Surrogate-model predictions

According to ML-r²SCAN+rVV10, a SrGa$_2$Te$_4$(010)/RbTbS$_2$(0001) stack has a work of separation of 0.76 J/m².